Estimated by a model fitted to DFT

compound  functional  remark  work of separation [J/m²]
Im3̄m Cr(100) grown on F4̄3m GaAs(100)  ML-predicted r²SCAN+rVV10  this method failed a lab check: work of separation  2.24
P2₁2₁2₁ Ag₂SiO₃(010) grown on P3₁21 BeF₂(101̄0)  ML-predicted r²SCAN+rVV10  -  1.3
Fd3̄m NdPt₂(110) grown on F4̄3m BN(110)  ML-predicted r²SCAN+rVV10  this method failed a lab check: work of separation  1.54
I4/mmm TiGa3(112) on R-3c Ga2O3(01-12)  ML-predicted r²SCAN+rVV10  this method failed a lab check: work of separation  1.9
Pm-3m NiAl(110) on Pbcn W2C(010)  ML-predicted r²SCAN+rVV10  -  4.07
Sc(0001) bonded to TiAl-terminated Ti₃AlC(111)  ML-predicted r²SCAN+rVV10  this method has passed no lab check, and failed one on pairs that react  3.31
I4/mcm Ta₂B(001) grown on Pm3̄m HfRu(111)  ML-predicted r²SCAN+rVV10  -  4.91
Fm-3m Co(111) on Pa-3 MgSe2(100)  ML-predicted r²SCAN+rVV10  this method failed a lab check: work of separation  1.7
P6₃/mmc Er(0001) grown on F4̄3m YNiSb(110)  ML-predicted r²SCAN+rVV10  this method failed a lab check: work of separation  2.42
P21/c Pb2O3(10-2) on Cmc21 Gd3GaO6(110)  ML-predicted r²SCAN+rVV10  -  1.81
Fddd TiGe₂(111) grown on Fd3̄m C(110)  ML-predicted r²SCAN+rVV10  this method failed a lab check: work of separation  3.04
Fd-3m MgAl2O4(100) on Pm-3m CsCl(100)  ML-predicted r²SCAN+rVV10  -  1.16
P63/mmc TlInS2(0001) on I-42m Cu2ZnGeSe4(101)  ML-predicted r²SCAN+rVV10  -  0.28
Pm3̄m TmTl(111) grown on P6₃/mcm Ta₅N₆(0001)  ML-predicted r²SCAN+rVV10  -  3.2
P4/mmm MnPd(110) grown on Cmcm YGe₃(021)  ML-predicted r²SCAN+rVV10  -  2.61
Fm3̄m Ca(110) grown on I4/mmm WSi₂(110)  ML-predicted r²SCAN+rVV10  -  2.02